Neural-network predictions for possibly hypothetical materials.

Crystal & Method & Remark & Predicted Tauc-plot optical bandgap [eV] \\
\hline
a-Nb$_{27.83}$Si$_{0.86}$O$_{71.31}$ & ML-r2SCAN with HSE06's shift & a learned potential made the glass; this method failed a lab check & 4.14 \\
amorphous Co36Hf35Y18Nb11 oxide & ML-r2SCAN with HSE06's shift & a learned potential made the glass; this method failed a lab check & 4.26 \\
a-Nb$_{18.5}$Al$_{6.6}$Si$_{6.3}$O$_{68.7}$ & ML-r2SCAN with HSE06's shift & a learned potential made the glass; this method failed a lab check & 4.37 \\
a-Hf$_{27.9}$B$_{12.5}$O$_{29.8}$N$_{29.8}$ & ML-r2SCAN with HSE06's shift & a learned potential made the glass; this method failed a lab check & 3.49 \\
a-Ti$_{23}$Sc$_{12.4}$O$_{64.6}$ & ML-r2SCAN with HSE06's shift & a learned potential made the glass; this method failed a lab check & 4.18 \\
amorphous arsenic-tellurium-selenium (22 at.% As, 49 at.% Te and 29 at.% Se) & ML-r2SCAN with HSE06's shift & a learned potential made the glass; this method failed a lab check & 0.80 \\
amorphous Ba42Si32Zr26 oxide & ML-r2SCAN with HSE06's shift & a learned potential made the glass; this method failed a lab check & 5.53 \\
a-Nb$_{19.1}$Si$_{14.4}$O$_{46.6}$N$_{20}$ & ML-r2SCAN with HSE06's shift & a learned potential made the glass; this method failed a lab check & 3.36 \\
a-W$_{29.2}$O$_{37.5}$N$_{33.3}$ & ML-r2SCAN with HSE06's shift & a learned potential made the glass; this method failed a lab check & 2.90 \\
a-La$_{17}$Al$_{15.1}$Hf$_{6.6}$O$_{61.3}$ & ML-r2SCAN with HSE06's shift & a learned potential made the glass; this method failed a lab check & 5.65 \\
amorphous tantalum-indium-tellurium-sulfur (53 at.% Ta, 10 at.% In, 31 at.% Te and 6 at.% S) & ML-r2SCAN with HSE06's shift & a learned potential made the glass; this method failed a lab check & 1.92 \\
amorphous germanium-arsenic-antimony-tellurium (30 at.% Ge, 25 at.% As, 18 at.% Sb and 27 at.% Te) & ML-r2SCAN with HSE06's shift & a learned potential made the glass; this method failed a lab check & 0.37 \\
a-Zn$_{12.1}$W$_{11.1}$Ge$_{10.4}$O$_{66.3}$ & ML-r2SCAN with HSE06's shift & a learned potential made the glass; this method failed a lab check & 4.31 \\
amorphous germanium-tellurium-selenium (9 at.% Ge, 79 at.% Te and 12 at.% Se) & ML-r2SCAN with HSE06's shift & a learned potential made the glass; this method failed a lab check & 0.60 \\
a-W$_{11}$Nb$_9$Zr$_{8.2}$O$_{71.8}$ & ML-r2SCAN with HSE06's shift & a learned potential made the glass; this method failed a lab check & 4.14 \\
amorphous Zr76Si18Hf6 oxide & ML-r2SCAN with HSE06's shift & a learned potential made the glass; this method failed a lab check & 5.24 \\
a-Si$_{23.7}$Ca$_{12.2}$Mg$_{2.3}$O$_{61.8}$ & ML-r2SCAN with HSE06's shift & a learned potential made the glass; this method failed a lab check & 6.48 \\
amorphous Si78La15Pb7 oxide & ML-r2SCAN with HSE06's shift & a learned potential made the glass; this method failed a lab check & 5.88 \\
a-In$_{17.7}$Hf$_{12.6}$Ca$_9$O$_{60.7}$ & ML-r2SCAN with HSE06's shift & a learned potential made the glass; this method failed a lab check & 3.54 \\
a-Zr$_{13}$Si$_{12.3}$Hf$_8$O$_{66.7}$ & ML-r2SCAN with HSE06's shift & a learned potential made the glass; this method failed a lab check & 5.50 \\
a-Ga$_{47.6}$O$_{14.7}$N$_{37.8}$ & ML-r2SCAN with HSE06's shift & a learned potential made the glass; this method failed a lab check & 2.58 \\
a-Te$_{13}$Nb$_{10.1}$Zr$_{8.5}$O$_{68.4}$ & ML-r2SCAN with HSE06's shift & a learned potential made the glass; this method failed a lab check & 3.84 \\
amorphous Hf82Ta14Sr4 oxide & ML-r2SCAN with HSE06's shift & a learned potential made the glass; this method failed a lab check & 5.11 \\
a-Zr$_{25.46}$Si$_{6.01}$Y$_{3.18}$Ta$_{0.71}$O$_{54.94}$N$_{9.7}$ & ML-r2SCAN with HSE06's shift & a learned potential made the glass; this method failed a lab check & 4.03 \\
a-Si$_{27.3}$Pb$_{9.1}$O$_{63.6}$ & ML-r2SCAN with HSE06's shift & a learned potential made the glass; this method failed a lab check & 4.67 \\
amorphous Ni49Mg48Al3 oxide & ML-r2SCAN with HSE06's shift & a learned potential made the glass; this method failed a lab check & 3.99 \\
a-Hf$_{17.1}$Si$_{14.4}$Sr$_{2.7}$O$_{65.8}$ & ML-r2SCAN with HSE06's shift & a learned potential made the glass; this method failed a lab check & 5.93 \\
a-Sc$_{28.8}$Na$_{10.7}$P$_{3.4}$O$_{57.1}$ & ML-r2SCAN with HSE06's shift & a learned potential made the glass; this method failed a lab check & 5.44 \\
a-Si$_{12}$Nb$_{10.1}$Ti$_{9.5}$O$_{68.4}$ & ML-r2SCAN with HSE06's shift & a learned potential made the glass; this method failed a lab check & 4.40 \\
a-Ti$_{22}$Zr$_{8.4}$Mg$_{4.5}$O$_{65.2}$ & ML-r2SCAN with HSE06's shift & a learned potential made the glass; this method failed a lab check & 4.18 \\
a-P$_{19.6}$B$_{8.3}$Mg$_{5.3}$O$_{66.8}$ & ML-r2SCAN with HSE06's shift & a learned potential made the glass; this method failed a lab check & 7.62 \\
amorphous Sb47Sn8Se45 & ML-r2SCAN with HSE06's shift & a learned potential made the glass; this method failed a lab check & 0.62 \\